## film of Hf3Sb on a-ZrO2, with 2 O/nm² at the interface
ML-DFT (r2SCAN) results
remark: a learned potential made the glass; this method failed a lab check
effective work function: 3.60 eV

## Fe–Ni–Zr–B glass (69 at.% Fe, 17 at.% Ni, 8 at.% Zr and 6 at.% B)
ML-DFT (r2SCAN) results
remark: a learned potential made the glass
formation energy: 0.05 eV/atom

## film of crystalline Pd3C on a-HfO2
ML-DFT (r2SCAN) results
remark: a learned potential made the glass
unrelaxed work of separation: 1.34 J/m²

## La3FeWO6S3 (P63/m)
ML-DFT (r2SCAN) results
static permittivity: 27.7